| formula | space group | case | functional | remark | result |
|---|---|---|---|---|---|
| orthorhombic InSbS | No. 62 | (001) face | ML-r²SCAN+rVV10 | - | surface energy 0.33 J/m2 |
| P$_{20.6}$Sn$_{9.3}$O$_{70.1}$ glass | - | - | ML-DFT-r2SCAN | a learned potential made the glass | total dielectric constant (electronic + ionic) 6.99 |
| GeSiAs glass (atomic ratio Ge:Si:As = 43:27:30) | - | - | ML-r²SCAN+rVV10 | a learned potential made the glass | formation energy per atom 0.08 eV atom⁻¹ |
| triclinic Sr$_3$Ga$_3$N$_5$ | No. 2 | - | ML-DFT-r2SCAN | - | K$_0$ 101 GPa |